Task: estimate the ML-HSE06 with spin–orbit coupling result for the In$_x$Ga$_{1-x}$Sb (x = 0.5)–In$_{0.5625}$Al$_{0.4375}$As$_{0.375}$Sb$_{0.625}$ heterointerface, strained to GaSb (001) (remark: this method failed a lab check).
Answer: valence band offset E$_v$(In$_{0.5}$Ga$_{0.5}$Sb) − E$_v$(In$_{0.5625}$Al$_{0.4375}$As$_{0.375}$Sb$_{0.625}$) 0.5 eV

Q: What does ML-HSE06 with spin–orbit coupling give for GaAs0.3125P0.6875/Zn0.5625Mg0.4375S on GaAs(001) (remark: this method failed a lab check)?
A: The valence band offset E$_v$(GaAs$_{0.3125}$P$_{0.6875}$) − E$_v$(Zn$_{0.5625}$Mg$_{0.4375}$S) is 1.7 eV.

Q: What does ML-HSE06 with spin–orbit coupling give for the GaP–In$_{0.375}$Ga$_{0.625}$As$_{0.375}$P$_{0.625}$ heterointerface, strained to GaP (001) (remark: this method failed a lab check)?
A: The valence band offset E$_v$(GaP) − E$_v$(In$_{0.375}$Ga$_{0.625}$As$_{0.375}$P$_{0.625}$) is -0.5 eV.

Task: estimate the ML-HSE06 with spin–orbit coupling result for the AlAs–In$_{0.25}$Al$_{0.75}$As$_{0.3125}$P$_{0.6875}$ heterointerface, strained to InP (001) (remark: this method failed a lab check).
Answer: valence band offset E$_v$(AlAs) − E$_v$(In$_{0.25}$Al$_{0.75}$As$_{0.3125}$P$_{0.6875}$) 0.1 eV